Values estimated by a neural network:

## TeS [Pnma]
ML-evGW0 results
estimated bandgap energy: 1.30 eV

## Ra2ZnIrO6 [Fm-3m, no. 225]
ML-r2SCAN0 results
ΔH_f: -1.94 eV/atom

## amorphous In59Zn26Ge15 oxide
ML-DFT-r2SCAN results
remark: a learned potential made the glass
zero-frequency dielectric constant: 14.4

## La0.5Bi0.5ScO3/KTaO3 heterostructure, (001) orientation, at the in-plane lattice constant of SrHfO3
an ML model of a dielectric-dependent hybrid + SOC results
remark: this method failed a lab check
conduction band offset (second layer relative to the first layer): -0.89 eV